# Approximate values from a learned model for known or invented materials

Formula	Theory	Remark	Ec − EF at the interface [eV]
K2NiF4-type Ba2ZrS4 (001) contacted by face-centered cubic Pd (110)	ML-r²SCAN+rVV10 with HSE06 band edges	this method failed a lab check	-0.35
cubic ScAuSn (110) contacted by cubic Pd3Sn (100)	ML-r²SCAN+rVV10 with HSE06 band edges	this method failed a lab check	0.26
Pm-3m TbHg(110) on R3m Sb2TeSe2(0001)	ML-r²SCAN+rVV10 with HSE06 band edges	this method failed a lab check; 4f levels left out	-0.20
Fd-3m ZrW2(110) on P63/mmc MoSe2(0001)	ML-r²SCAN+rVV10 with HSE06 band edges	this method failed a lab check	0.57
M-LiTa3O8 (010) contacted by hexagonal Ta4AlC3 (0001)	ML-r²SCAN+rVV10 with HSE06 band edges	this method failed a lab check	0.45
cubic MgAl2O4 (110) contacted by orthorhombic Nb2B3 (010)	ML-r²SCAN+rVV10 with HSE06 band edges	this method failed a lab check	2.88
Pm-3m Ti3AlN(110) on Fm-3m BaS(100)	ML-r²SCAN+rVV10 with HSE06 band edges	this method failed a lab check	0.17
cubic La2Hf2O7 (110) contacted by cubic FeRh (110)	ML-r²SCAN+rVV10 with HSE06 band edges	this method failed a lab check	2.43
Fm-3m YB12(110) on I4/mmm Sm2O2Te(102)	ML-r²SCAN+rVV10 with HSE06 band edges	this method failed a lab check; 4f levels left out	0.77
cubic CaTe (100) contacted by hexagonal Zr5Ge3 (10-10)	ML-r²SCAN+rVV10 with HSE06 band edges	this method failed a lab check	0.19
P63/mcm Ti5Si3(10-10) on F-43m AlSb(110), fit 2	ML-r²SCAN+rVV10 with HSE06 band edges	this method failed a lab check	0.94
cubic CdS (110) contacted by tetragonal TiAlN2 (001) [rock salt (100)]	ML-r²SCAN+rVV10 with HSE06 band edges	this method failed a lab check	0.01